formula; symmetry; system; method; remark; result
InSb–Zn0.375Hg0.625Te heterointerface grown on CdSe0.5Te0.5(110); -; -; ML-HSE06 + spin-orbit coupling; this method failed a lab check; electron barrier from the first layer into the second -0.24 eV
Hf2InSb3; P-4m2, No. 115; (0 0 1)-oriented surface; ML-DFT (r2SCAN); -; surface energy 0.71 J/m²
Ca2Hf3S8; Pbam, No. 55; -; ML-DFT (r2SCAN); -; estimated band gap 1.77 eV
PdSi2Ti2; P4/mbm, No. 127; -; ML-DFT (r2SCAN); -; bulk modulus 166 GPa
AlGa2LaOP4Zn; P3m1, No. 156; (0001)-oriented surface; ML-DFT-PBEsol; -; ionization potential 4.85 eV
N7Sc6Ti2; Fm-3m, No. 225; -; ML-DFT (r2SCAN); -; resistivity at 300 K 30.2 μΩ cm
Ag2BaMgO8V2; P-3, No. 147; -; ML-hybrid DFT (HSE06); -; estimated band gap 4.46 eV
ClGa3Na4O12Ti3; P-43n, No. 218; missing Ga atom (V(Ga)); ML-DD-RSH-CAM; further charges may be stable; transition level above valence band (+1/0) 3.44 eV
Pt3Zn on Ge(001); -; -; ML-DFT (r2SCAN); -; interface energy -0.33 J/m²
HfRb4Se4; P42/nmc, No. 137; (1 0 1)-oriented surface; ML-r2SCAN+rVV10; -; ionization potential 4.04 eV
BaCrO7P2; P-1, No. 2; -; ML-r2SCAN+U; -; mean electron effective mass 14.5 electron masses
Ga0.75In0.25As–In0.5Al0.5As0.875Sb0.125 heterointerface grown on InP(110); -; -; ML-HSE06 + spin-orbit coupling; this method failed a lab check; hole barrier from the first layer into the second 0.13 eV
CdGeNSb; Cc, No. 9; -; ML-r2SCAN+rVV10; without LO-TO splitting; highest zone-center phonon frequency 724 cm⁻¹
ErGa2; Cmcm; (101) surface; ML-DFT (r2SCAN); -; surface energy 1.17 J/m²
amorphous nickel-tungsten-palladium (79 at.% Ni, 13 at.% W and 8 at.% Pd); -; -; ML-DFT (r2SCAN); "a learned potential made the glass; the modulus is about 15% above a fully relaxed glass's"; Young's modulus 136 GPa
Al13Ge2Zr5; Immm, No. 71; -; ML-DFT (r2SCAN); -; bulk modulus 112 GPa